Calculated results with some random noise added

{"formula": "monoclinic hafnium oxide", "case": "titanium-magnesium pair (Ti_Hf–Mg_Hf)", "xc": "approximate DFT-HSE06", "transition level below conduction band (0/-2) [eV]": 4.31}